Surrogate-model predictions

* Pm-3m MgAg(110) on Fd-3m LuRh2(110): estimated r2SCAN+rVV10 W_sep 2.79 J m-2
* Co2FeAl(110)/Si(110) junction: estimated r2SCAN+rVV10 (remark: this method failed a lab check: work of separation) W_sep 3.62 J m-2